Estimates from a network trained on simulations (not first-principles results).

amorphous Fe69Ni17Zr14 by ML-r²SCAN (remark: a learned potential made the glass; the modulus is about 15% above a fully relaxed glass's) => E 128 GPa
Be8Zn7SiAg2Se18 [P21] by ML-r²SCAN => modulus of rigidity 34.4 GPa
AlAs4GaMgSi [I-4] by ML-HSE06 => ΔHf -0.45 eV per atom
amorphous Hf51Al49 oxide by ML-r2SCAN with HSE06's shift (remark: a learned potential made the glass; this method failed a lab check) => estimated Tauc bandgap Eg 5.73 eV
Ba2PaAs3 [C2/m], Nb on Ba's site, in the growth that favours it most by ML-r2SCAN+rVV10 with HSE06 band edges (remark: further charges may be stable) => formation energy (EF = Eg/2) 1.65 eV
BaSe6SnY2 [C2/m] by ML-HSE06+D3 => estimated E_gap 1.41 eV
C11H13ZrO3S [P-1] by ML-HSE06 => estimated E_gap 3.64 eV
Br12Hg2OsZr [P21/m] by ML-r2SCAN+rVV10 => mh* 4.8 m0
Mg4Ni3O8 (101) [Cmmm] by ML-r²SCAN => ionisation energy 4.76 eV
Al2Ge2Zr [Pmn21] by ML-r²SCAN => electrical resistivity at 300 K 27.3 uOhm cm
rock-salt HK, Mg substituting for K by ML-HSE06 (remark: further charges may be stable) => trap level Et − Ev (+1/0) 3.93 eV
AuAlP2Se6 [R3] by ML-r2SCAN+rVV10 => isotope-pure κph at T = 300 K, averaged over directions (BTE, r2SCAN) 1.03 W/(m K)
Ca2MnGa10 [I4/mmm] by ML-r²SCAN => plasma frequency 4.20 eV
crystalline TaAlN2 gate electrode on amorphous Al2O3 by ML-r²SCAN (remark: a learned potential made the glass) => unrelaxed Wad 2.26 J m⁻²
MgNa4O6W [Fdd2] by ML-PBEsol => modulus of rigidity 57 GPa
B24Mn2Nb12Sc3Y4 [R3m], neutral vacant B site, B-rich chemical potentials by ML-r²SCAN => formation energy 1.99 eV